ZrS3 monolayer on a Pb(110) electrode by ML-r²SCAN+rVV10 with HSE06 band edges (remark: this method failed a lab check) => n-type barrier height 0.06 eV
monolayer α-In2Se3 (tetrahedral In down) on TiN(100) by ML-r²SCAN+rVV10 with HSE06 band edges (remark: this method failed a lab check) => n-type barrier height -0.11 eV